Surrogate-model predictions for materials that may not exist (not calculations).

glassy GeSiTeSe (atomic ratio Ge:Si:Te:Se = 27:9:48:16) by ML-r²SCAN+rVV10 (remark: a learned potential made the glass) => Young's modulus 20 GPa
glassy Zr<sub>15.1</sub>Y<sub>10.1</sub>Ta<sub>8.4</sub>O<sub>66.4</sub> by ML-r²SCAN+rVV10 (remark: a learned potential made the glass) => Young's modulus 122 GPa
amorphous Al53Ta47 oxide by ML-r²SCAN+rVV10 (remark: a learned potential made the glass) => Young's modulus 114 GPa
glassy Nb<sub>20.6</sub>Al<sub>11.1</sub>O<sub>68.3</sub> by ML-r²SCAN+rVV10 (remark: a learned potential made the glass) => Young's modulus 84 GPa
amorphous Zn85W10Ge5 oxide by ML-r²SCAN+rVV10 (remark: a learned potential made the glass) => Young's modulus 83 GPa
glassy Bi–Ba–O–N (33.5 at.% Bi, 8.9 at.% Ba, 54.8 at.% O and 2.9 at.% N) by ML-r²SCAN+rVV10 (remark: a learned potential made the glass) => Young's modulus 34 GPa
amorphous As18Sb23Se59 by ML-r²SCAN+rVV10 (remark: a learned potential made the glass) => Young's modulus 17 GPa
glassy GeTeSe (atomic ratio Ge:Te:Se = 9:79:12) by ML-r²SCAN+rVV10 (remark: a learned potential made the glass) => Young's modulus 18 GPa
glassy GaAsSe (atomic ratio Ga:As:Se = 25:30:45) by ML-r²SCAN+rVV10 (remark: a learned potential made the glass) => Young's modulus 31 GPa
glassy GePN (atomic ratio Ge:P:N = 62:15:23) by ML-r2SCAN (remark: a learned potential made the glass; the modulus is about 15% above a fully relaxed glass's) => Young's modulus 81 GPa
amorphous Zr51P10Hf15Si24 by ML-r2SCAN (remark: a learned potential made the glass; the modulus is about 15% above a fully relaxed glass's) => Young's modulus 130 GPa
amorphous Ca68La21B7Mg4 by ML-r2SCAN (remark: a learned potential made the glass; the modulus is about 15% above a fully relaxed glass's) => Young's modulus 19 GPa
amorphous Si87Y13 oxynitride with 19% N by ML-r²SCAN+rVV10 (remark: a learned potential made the glass) => Young's modulus 96 GPa
glassy La<sub>32.6</sub>Ti<sub>6.2</sub>O<sub>61.2</sub> by ML-r²SCAN+rVV10 (remark: a learned potential made the glass) => Young's modulus 82 GPa
glassy Ta<sub>14.7</sub>Pb<sub>12.8</sub>Al<sub>6.6</sub>Bi<sub>2.6</sub>O<sub>63.3</sub> by ML-r²SCAN+rVV10 (remark: a learned potential made the glass) => Young's modulus 55 GPa
amorphous Ag83Ta9B8 oxynitride with 43% N by ML-r²SCAN+rVV10 (remark: a learned potential made the glass) => Young's modulus 62 GPa
glassy Sn<sub>25.8</sub>Ge<sub>4.7</sub>Al<sub>3.4</sub>O<sub>66.1</sub> by ML-r²SCAN+rVV10 (remark: a learned potential made the glass) => Young's modulus 123 GPa
melt-quenched amorphous GaZr (atomic ratio Ga:Zr = 59:41, ρ = 2.110 g/cm³) by ML-r²SCAN+rVV10 (remark: a learned potential made the glass) => Young's modulus 102 GPa
glassy Al<sub>28</sub>B<sub>9.6</sub>Sc<sub>2.4</sub>O<sub>60</sub> by ML-r²SCAN+rVV10 (remark: a learned potential made the glass) => Young's modulus 130 GPa
amorphous Al44Ti35Mo21 oxide by ML-r²SCAN+rVV10 (remark: a learned potential made the glass) => Young's modulus 110 GPa
glassy GaSeS (atomic ratio Ga:Se:S = 12:57:31) by ML-r²SCAN+rVV10 (remark: a learned potential made the glass) => Young's modulus 15 GPa
amorphous Ge40S25Bi16Sb19 by ML-r²SCAN+rVV10 (remark: a learned potential made the glass) => Young's modulus 39 GPa
amorphous Ti63Lu37 oxide by ML-r²SCAN+rVV10 (remark: a learned potential made the glass) => Young's modulus 122 GPa
amorphous Sb16Ge5Te79 by ML-r²SCAN+rVV10 (remark: a learned potential made the glass) => Young's modulus 21 GPa
glassy LaSiB (atomic ratio La:Si:B = 11:14:75) by ML-r2SCAN (remark: a learned potential made the glass; the modulus is about 15% above a fully relaxed glass's) => Young's modulus 151 GPa
amorphous Hf71La29 oxynitride with 28% N by ML-r²SCAN+rVV10 (remark: a learned potential made the glass) => Young's modulus 124 GPa
amorphous Fe85B12Cr3 by ML-r2SCAN (remark: a learned potential made the glass; the modulus is about 15% above a fully relaxed glass's) => Young's modulus 157 GPa
glassy InAsSe (atomic ratio In:As:Se = 26:3:71) by ML-r²SCAN+rVV10 (remark: a learned potential made the glass) => Young's modulus 25 GPa
glassy Sn<sub>12.9</sub>Al<sub>8.4</sub>In<sub>7.3</sub>P<sub>6.3</sub>O<sub>65.1</sub> by ML-r²SCAN+rVV10 (remark: a learned potential made the glass) => Young's modulus 108 GPa
glassy Si<sub>23.4</sub>Mg<sub>12.5</sub>Al<sub>1.9</sub>O<sub>62.2</sub> by ML-r²SCAN+rVV10 (remark: a learned potential made the glass) => Young's modulus 84 GPa
amorphous Si70Al21Ti9 oxide by ML-r²SCAN+rVV10 (remark: a learned potential made the glass) => Young's modulus 72 GPa
glassy GeAsSe (atomic ratio Ge:As:Se = 29:20:51) by ML-r²SCAN+rVV10 (remark: a learned potential made the glass) => Young's modulus 22 GPa